Task: estimate the ML model of a dielectric-dependent hybrid+SOC result for the Sr0.5Pb0.5Hf0.25Ti0.75O3/BaTiO3 heterojunction on a (001) GdScO3 substrate (remark: this method failed a lab check).
Answer: valence band offset ΔEv (positive if lower in BaTiO3) 0.6 eV

Task: estimate the ML model of a dielectric-dependent hybrid+SOC result for the KTa0.5Nb0.5O3/SrHf0.75Sn0.25O3 heterojunction on a (001) SrTiO3 substrate (remark: this method failed a lab check).
Answer: valence band offset ΔEv (positive if lower in SrHf0.75Sn0.25O3) 0.3 eV

Q: What does an ML model of a dielectric-dependent hybrid+SOC give for the β-Al1.25In0.25Ga0.5O3/β-Al0.75Ga1.25O3 heterojunction on a (010) β-AlGaO3 substrate (remark: this method failed a lab check)?
A: The valence band offset ΔEv (positive if lower in β-Al0.75Ga1.25O3) is -0.2 eV.

Task: estimate the ML model of a dielectric-dependent hybrid+SOC result for the NaNbO3/Ba0.5Sr0.5HfO3 heterojunction on a (001) PrScO3 substrate (remark: this method failed a lab check).
Answer: valence band offset ΔEv (positive if lower in Ba0.5Sr0.5HfO3) 0.6 eV

Q: What does an ML model of a dielectric-dependent hybrid+SOC give for the β-Ga2O3/β-Al1.5Ga0.5O3 heterojunction on a (010) β-Ga2O3 substrate (remark: this method failed a lab check)?
A: The valence band offset ΔEv (positive if lower in β-Al1.5Ga0.5O3) is 0.1 eV.

Task: estimate the ML model of a dielectric-dependent hybrid+SOC result for the SrSnO3/KTa0.5Nb0.5O3 heterojunction on a (001) SrTiO3 substrate (remark: this method failed a lab check).
Answer: valence band offset ΔEv (positive if lower in KTa0.5Nb0.5O3) -0.5 eV

Q: What does an ML model of a dielectric-dependent hybrid+SOC give for the LaGaO3/LaGa0.25Sc0.75O3 heterojunction on a (001) SrTiO3 substrate (remark: this method failed a lab check)?
A: The valence band offset ΔEv (positive if lower in LaGa0.25Sc0.75O3) is -0.1 eV.

Q: What does an ML model of a dielectric-dependent hybrid+SOC give for β-In0.5Ga1.5O3/β-Ga2O3 on β-Al1.25In0.25Ga0.5O3(−201) (remark: this method failed a lab check)?
A: The valence band offset ΔEv (positive if lower in β-Ga2O3) is 0.4 eV.

Task: estimate the ML model of a dielectric-dependent hybrid+SOC result for the Sr0.5Pb0.5Ti0.75Ge0.25O3/AgTaO3 heterojunction on a (001) BiGaO3 substrate (remark: this method failed a lab check).
Answer: valence band offset ΔEv (positive if lower in AgTaO3) 0.4 eV

Task: estimate the ML model of a dielectric-dependent hybrid+SOC result for the PbTiO3/LaAl0.5Sc0.5O3 heterojunction on a (001) SrGeO3 substrate (remark: this method failed a lab check).
Answer: valence band offset ΔEv (positive if lower in LaAl0.5Sc0.5O3) 1.3 eV

Task: estimate the ML model of a dielectric-dependent hybrid+SOC result for the LaSc0.75Y0.25O3/AgNbO3 heterojunction on a (001) LaSc0.5In0.5O3 substrate (remark: this method failed a lab check).
Answer: valence band offset ΔEv (positive if lower in AgNbO3) -0.9 eV

Task: estimate the ML model of a dielectric-dependent hybrid+SOC result for β-Ga2O3/β-Al1.25In0.5Ga0.25O3 on β-Al0.75Ga1.25O3(001) (remark: this method failed a lab check).
Answer: valence band offset ΔEv (positive if lower in β-Al1.25In0.5Ga0.25O3) 0.0 eV